Learned estimates of DFT results for materials that may not exist

Crystal, Space group, Functional, Spectral reflectance R(λ) at 450 nm [%]
InTa2S4, Fd-3m, ML-r²SCAN, 31.8
Ru3Ni2Au3, P-62m, ML-r²SCAN, 66.5